## a-Sr0.59Ta0.28Ti0.13Ox
ML-r2SCAN with HSE06's shift results
remark: a learned potential made the glass; this method failed a lab check
estimated Tauc gap: 4.89 eV

## amorphous Si42Ge14S31Te13
ML-r2SCAN with HSE06's shift results
remark: a learned potential made the glass; this method failed a lab check
estimated Tauc gap: 1.29 eV